formula	space group	functional	remark	result
cubic CsCl (100)/tetragonal MgGeAs2 (110) interface, lattice match 2	-	ML-r²SCAN+rVV10 with HSE06 band edges	-	valence band step from the substrate to the film -3.0 eV
SrHfO3/LaLu0.25Sc0.75O3 interface (substrate: Ba0.5Pb0.5Zr0.5Ge0.5O3(001))	-	an ML model of a dielectric-dependent hybrid+SOC	this method failed a lab check	conduction band step from the first layer to the second layer 0.5 eV
(021) orthorhombic DyPt5W3 surface	Cmcm, orthorhombic	an ML model of the study of adsorption in HSE06 (starting from r²SCAN's structures)	-	adsorption energy E_ads of CO calculated with the HSE06 hybrid functional -2.0 eV
rhombohedral CoRe6NiIr2	R-3m, rhombohedral	ML-DFT (r2SCAN)	-	modulus of rigidity (G) 168 GPa
amorphous Al0.45Ta0.39Si0.16Ox	-	an ML model of a learned potential	-	dens. 4.7 g/cm³
Bi3GaTe6	P21/c	ML-r²SCAN and r²SCAN+rVV10	-	electronic dielectric constant 19
Cl26H22Tl2Br6S4	P-1	ML-r²SCAN+rVV10	-	estimated E_gap 2.1 eV
1L-ZrS2/In (101) interface	-	ML-r²SCAN+rVV10	-	unrelaxed W_sep 0.6 J/m2
triclinic La2Bi7O14	P1, triclinic	ML-r²SCAN+rVV10	-	estimated E_gap 0.5 eV
amorphous Si-Al-Ca-O-N (cation ratio Si:Al:Ca = 44:38:18, N/(N+O) = 0.2)	-	ML-r²SCAN with HSE06's shift	a learned potential made the glass; this method failed a lab check	estimated Eg (Tauc) 5.5 eV
amorphous Ti59Al41 oxynitride with 23% N	-	ML-r²SCAN+rVV10	a learned potential made the glass	dens. 3.8 g/cm³
orthorhombic HgPt2O6	Pnnm, orthorhombic	ML-DFT (r2SCAN)	-	unscreened plasma frequency 1.4 eV